## C₆H₂₀BGaO (P-62m)
ML-r2SCAN meta-GGA results
static k value: 3.7

## R-3m LiCoO2(10-14) on Pa-3 MgSe2(100)
ML-r2SCAN+rVV10 with HSE06 band edges results
valence band offset of LiCoO₂ with respect to MgSe₂: -1.1 eV

## NaYCu₂P₂ (P-3m1)
ML-r2SCAN meta-GGA results
intrinsic resistivity at 300 K: 43 μΩ·cm

## Sr2GaSiP (P21/m), O on P's site
ML-HSE06 hybrid DFT results
remark: further charges may be stable
donor level (+/0) above Ev: 0.4 eV

## a-Al₂O₃/IrSc interface
ML-r2SCAN meta-GGA results
remark: a learned potential made the glass
unrelaxed W_sep: 3.2 J m-2

## interface of SrSn₀.₇₅Ti₀.₂₅O₃ with Ca₀.₅Pb₀.₅Zr₀.₅Hf₀.₅O₃ grown on Ba₀.₅Ca₀.₅Zr₀.₇₅Ti₀.₂₅O₃(001)
an ML model of a dielectric-dependent hybrid with spin–orbit coupling results
remark: this method failed a lab check
conduction band offset of Ca₀.₅Pb₀.₅Zr₀.₅Hf₀.₅O₃ with respect to SrSn₀.₇₅Ti₀.₂₅O₃: 0.8 eV

## Hf₆Zn₅B₃W₃ (P3)
ML-r2SCAN meta-GGA results
Drude plasma energy ħΩ_p: 2.4 eV

## dizinc titanate (R-3), Ti and Zn on each other's sites, charge: 0
ML-r2SCAN+rVV10 results
formation energy of a pair of neighbouring anti-site defects: 1.6 eV

## Zn₃Si₃Te₄S₅ (C2/c), S_Zn center
ML-r2SCAN with HSE06 band edges results
remark: further charges may be stable
donor level (+/0) above Ev: 0.4 eV

## KCaPO4 (P31c)
ML-r2SCAN meta-GGA results
static k value: 7

## NiS₂ in bilayer form
ML-r2SCAN+rVV10 results
remark: this method failed a lab check
work of separation W_sep: 0.45 J m-2

## HfZrWC₃ (P6₃mc)
ML-r2SCAN meta-GGA results
rigidity modulus: 205 GPa

## CZr₃N (Pmn2₁)
ML-r2SCAN+rVV10 results
rigidity modulus: 107 GPa

## Hf₅CSb₃(11-20) surface (P6₃/mcm)
ML-r2SCAN meta-GGA results
γ_surf: 1.1 J m-2

## Zn₀.₇₃Hf₀.₂₇O₀.₄₂₅N₀.₅₆₃ glass
ML-r2SCAN with HSE06's shift results
remark: a learned potential made the glass; this method failed a lab check
estimated Tauc-plot optical bandgap: 2.4 eV

## Cu3Ge12Ir2Pd (R-3)
ML-r2SCAN meta-GGA results
rigidity modulus: 39 GPa

## SrCa₂(BS₃)₂(001) surface (P-1), from the bulk band edges
ML-HSE06 hybrid DFT results
VBM depth below vacuum: 5.8 eV

## Ta₁₃Mn₂FeBi₃C₁₀ (R-3m)
ML-r2SCAN meta-GGA results
rigidity modulus: 86 GPa

## Cs₂NaMnF₆ (C2/m)
ML-r2SCAN+U and HSE06 results
ε_inf: 2.2

## F-terminated diamond(001) with a V₃Pt overlayer
ML-r2SCAN with HSE06 band edges results
remark: this method failed a lab check
ΦBn: 0.7 eV

## Ta4GaB6 (Cmmm)
ML-r2SCAN meta-GGA results
bulk modulus: 276 GPa

## trirubidium antimonide(110) surface (Fm-3m)
ML-r2SCAN+rVV10 results
γ_surf: 0.3 J m-2

## ScSi(010) [Cmcm]/Rb₂Se(111) [Fm-3m]
ML-r2SCAN+rVV10 results
remark: this method failed a lab check
W_sep: 0.4 J m-2

## ZnIn₂GeP₄ (I-42m)
ML-r2SCAN, quasi-harmonic to first order results
r2SCAN-calculated average linear thermal expansivity at room temperature: 6 ppm/K

## Y2NHCl2 (Ibam), S on Cl's site
an ML model of the study of a defect (r2SCAN, against HSE06's band edges) results
remark: further charges may be stable
E_f(defect) at EF = (EV + EC)/2 for the most favorable chemical potentials: 1.1 eV

## Li₂CdGeSe₄ (Pmn2₁)
ML-r2SCAN meta-GGA results
effective mass of electrons: 0.3 m₀

## Ca3Ga3NbGe2O14 (P321), neutral O vacancy, O-rich
ML-r2SCAN meta-GGA results
formation enthalpy: 3.6 eV

## Mg2SiAs4 (P213)
ML-r2SCAN+rVV10 results
direction-averaged coefficient of linear thermal expansion (CLTE) at room temperature: 9 ppm/K

## HfTaCO (R3m)
ML-r2SCAN meta-GGA results
estimated Eg: 0.0 eV

## BaNi₂S₃(001) surface (Cmcm), from the bulk band edges
ML-HSE06 hybrid DFT results
VBM depth below vacuum: 4.6 eV

## Cd2Sb2O7 (Fd-3m), Li on Cd's site
ML-r2SCAN with HSE06 band edges results
remark: further charges may be stable
acceptor ionization energy (0/-): 0.9 eV

## CoAl(110)–Y₂Si₂O₇(111) interface
ML-r2SCAN+rVV10 with HSE06 band edges results
ΦBn: 2.4 eV